Surrogate-model predictions

ML-predicted r2SCAN+rVV10 run on Tl(0001) on TiSi(001) (FeB structure) (remark: this method has passed no lab check, and failed one on pairs that react) finished: ideal work of separation (W_sep) = 1.32 J/m2
ML-predicted r2SCAN+rVV10 run on Fm-3m Rh(100) on P-31c Ti6O(0001) finished: separation work = 6.55 J/m2
ML-predicted r2SCAN+rVV10 run on tetragonal PbTiO3(100) grown on rhombohedral RbLaS2(10-14) finished: separation work = 0.8 J/m2
ML-predicted r2SCAN+rVV10 run on Ir(001) on Ti-terminated Ti2AlN(0001) (211 MAX type) (remark: this method has passed no lab check, and failed one on pairs that react) finished: ideal work of separation (W_sep) = 7.34 J/m2
ML-predicted r2SCAN+rVV10 run on trigonal ZrTe2(0001) grown on tetragonal WSi2(110) finished: separation work = 0.93 J/m2
ML-predicted r2SCAN+rVV10 run on hexagonal Mo2GaC(0001) grown on cubic MnSe(100) (remark: this method failed a lab check: work of separation) finished: separation work = 2.32 J/m2
ML-predicted r2SCAN+rVV10 run on P42/mnm CrO2(110) on Pnma Fe3C(010) finished: separation work = 2.78 J/m2
ML-predicted r2SCAN+rVV10 run on hexagonal Be(10-11) grown on orthorhombic PdP2O6(210) (remark: this method failed a lab check: work of separation) finished: separation work = 2.26 J/m2
ML-predicted r2SCAN+rVV10 run on rhombohedral KPrS2(0001) grown on monoclinic Bi2Se3O10(100) finished: separation work = 0.65 J/m2
ML-predicted r2SCAN+rVV10 run on cubic LuPd(111) grown on L12-ordered CuAu3(111) finished: separation work = 3.2 J/m2
ML-predicted r2SCAN+rVV10 run on hexagonal LiPd(10-11) grown on cubic GaP(110) (remark: this method failed a lab check: work of separation) finished: separation work = 1.74 J/m2
ML-predicted r2SCAN+rVV10 run on Ce(001) on ZrSi(210) (FeB type) (remark: this method has passed no lab check, and failed one on pairs that react) finished: ideal work of separation (W_sep) = 2.32 J/m2
ML-predicted r2SCAN+rVV10 run on hexagonal GaN(11-20) grown on cubic C(110) finished: separation work = 2.63 J/m2
ML-predicted r2SCAN+rVV10 run on R-3m B6P(10-11) on F-43m GaSb(110) finished: separation work = 2.12 J/m2
ML-predicted r2SCAN+rVV10 run on tetragonal BaHfN2(001) grown on cubic BaSe(100) finished: separation work = 0.46 J/m2
ML-predicted r2SCAN+rVV10 run on cuprite Cu2O(111) grown on rhombohedral NiCl2(0001) finished: separation work = 0.31 J/m2
ML-predicted r2SCAN+rVV10 run on orthorhombic Pd3Te2(010) grown on cubic LaPt2(110) finished: separation work = 2.36 J/m2
ML-predicted r2SCAN+rVV10 run on body-centered cubic Ta(110) grown on P-Ti3AlC(110) finished: separation work = 4.62 J/m2
ML-predicted r2SCAN+rVV10 run on hexagonal PtSn(10-10) grown on cubic NaBr(100) (remark: this method failed a lab check: work of separation) finished: separation work = 0.38 J/m2
ML-predicted r2SCAN+rVV10 run on cubic ZrN(100) grown on cubic Ge(110) (remark: this method failed a lab check: work of separation) finished: separation work = 1.9 J/m2
ML-predicted r2SCAN+rVV10 run on D0a Cu3Al(100) grown on bcc Cr(110) finished: separation work = 3.65 J/m2
ML-predicted r2SCAN+rVV10 run on pyrite-type PdAs2(111) grown on hexagonal NbSi2(0001) finished: separation work = 2.79 J/m2
ML-predicted r2SCAN+rVV10 run on P-3m1 Ta2C(10-10) on Fm-3m PaN(111) finished: separation work = 5.03 J/m2
ML-predicted r2SCAN+rVV10 run on orthorhombic PtSi(101) grown on tetragonal Ba2HfS4(110) (remark: this method failed a lab check: work of separation) finished: separation work = 1.19 J/m2